Machine-learning estimates, not calculations

Compound; Symmetry; System; Method; Result
4H-SiC; P63mc; interstitial Be next to interstitial O; ML-predicted HSE; Eb for neutral defects (> 0 is attractive) 2.09 eV
zircon-type ZrSiO4; -; Mg-Re pair (Mg_Si–Re_Si); ML-estimated HSE; Eb for Mg_Si (q = -2) + Re_Si (q = -1) ⇌ (Mg_Si–Re_Si) (q = -3) (> 0 is attractive) -0.41 eV
wurtzite AlN; P63mc; Li on Al's site next to interstitial Mn; ML-HSE; Eb for Li_Al (q = -1) + Mn_i (q = +2) ⇌ (Li_Al–Mn_i) (q = +1) (> 0 is attractive) 3.32 eV
beta-Si3N4; -; As-La pair (As_N–La_Si); ML-HSE; Eb for EF at midgap (> 0 is attractive) 0.02 eV